Surrogate-model predictions

surrogate r2SCAN+rVV10 gives CoGa (110) deposited on tetragonal GeO₂ (101) (remark: this method failed a lab check: work of separation) an interfacial work of separation of 1.31 J/m^2.

surrogate r2SCAN+rVV10 predicts that Zr₂InN (0001) deposited on Ge₄As₂Te₇ (0001) (remark: this method failed a lab check: work of separation) has an interfacial work of separation of 2.13 J/m^2.

surrogate r2SCAN+rVV10 predicts that hexagonal La (0001) deposited on hexagonal Co (0001) has an interfacial work of separation of 3.29 J/m^2.

surrogate r2SCAN+rVV10 gives YGe (010) deposited on InSb (100) (remark: this method failed a lab check: work of separation) an interfacial work of separation of 1.31 J/m^2.

surrogate r2SCAN+rVV10 gives BeO₂H₂ (001) deposited on RbLuO₂ (10-14) an interfacial work of separation of 0.65 J/m^2.

surrogate r2SCAN+rVV10 gives Nb₃Al₂C (100) deposited on HfN (100) an interfacial work of separation of 3.43 J/m^2.

surrogate r2SCAN+rVV10 predicts that KI (100) deposited on InF₃ (10-14) has an interfacial work of separation of 0.71 J/m^2.

surrogate r2SCAN+rVV10 gives body-centered cubic W (110) deposited on Nb₃Te (111) an interfacial work of separation of 4.25 J/m^2.

surrogate r2SCAN+rVV10 gives Os (0001) deposited on B₁₃C₂ (0001) an interfacial work of separation of 5.43 J/m^2.

surrogate r2SCAN+rVV10 gives PtSn (10-10) deposited on InP (100) (remark: this method failed a lab check: work of separation) an interfacial work of separation of 1.69 J/m^2.

surrogate r2SCAN+rVV10 gives PtSb (10-10) deposited on SrMg (100) an interfacial work of separation of 1.92 J/m^2.

surrogate r2SCAN+rVV10 gives Pm-3m ScAl3(100) on C2/m CuAl(10-1) an interfacial work of separation of 2.41 J/m^2.

surrogate r2SCAN+rVV10 gives Pm-3m Pd3Sn(110) on P-43m Cu3TaS4(110) (remark: this method failed a lab check: work of separation) an interfacial work of separation of 1.46 J/m^2.

surrogate r2SCAN+rVV10 predicts that SrGa₂Te₄ (010) deposited on CaIr₂P₂ (0001) has an interfacial work of separation of 1.11 J/m^2.

surrogate r2SCAN+rVV10 gives Pt₂Si (100) deposited on AgCl (100) (remark: this method failed a lab check: work of separation) an interfacial work of separation of 1.26 J/m^2.

surrogate r2SCAN+rVV10 gives YGe (010) deposited on Ba₃SnO (111) an interfacial work of separation of 1.38 J/m^2.